None of the values below was calculated or measured; each is a machine-learned estimate of what the named method would yield. Some random noise has been added.

The value we adopt for the ML-predicted HSE06 complex binding energy (sum of the two neutral formation energies minus that of the neutral pair) of one Mo atom in place of a host Ga atom as a nearest neighbour of interstitial Fe in GaAs is 1.9 eV.
In the ML-predicted HSE06 description of the W vacancy immediately neighbouring Ru at a site normally held by W in bulk 2H-WS2, the neutral complex binding energy is 0.5 eV.
ML-predicted HSE06 neutral binding energy (referenced to the two isolated neutral defects, positive if pairing is favoured) for substitutional C on the Se site immediately neighbouring one N atom in an interstitial position in bulk 2H-WSe2: 2.1 eV.
For O substituting for Se adjacent to a vacancy on the Zn sublattice in zinc-blende ZnSe, ML-predicted HSE06 gives the pair dissociation energy (energy needed to split the neutral pair into isolated neutral defects) as 0.5 eV.
The ML-predicted HSE06 number for the neutral-state binding energy of the nearest-neighbour configuration of an extra Mo atom between lattice sites and Se occupying one As site in zinc-blende BAs is 0.5 eV.
In this work, the defect-defect binding energy for N substituting for S paired with the C-on-Zn substitution at nearest-neighbour distance in zinc-blende ZnS (remark: all defects neutral) at the ML-predicted HSE06 level is about 5.6 eV.
Here the neutral-state binding energy for the nearest-neighbour pair of Se at a site normally held by As and Ge at a site normally held by Ga in GaAs (F-43m) is given by ML-predicted HSE06 as 0.1 eV.
Going by ML-predicted HSE06, the neutral-pair binding energy for a complex of one Cr atom in place of a host Al atom and the Pt_i defect at nearest-neighbour separation in α-Al2O3 should be 2.20 eV.
